Values estimated by a neural network for real and hypothetical materials:

crystal  symmetry  theory  result
RbNaGdNbO5  P1, triclinic  ML-r2SCAN shifted to the HSE06 gap  birefringence at long wavelengths 0.034
Cs2AcSbTe4  P2/m, monoclinic  ML-r2SCAN + SOC  valence spin splitting coefficient α 0.0000 eV Å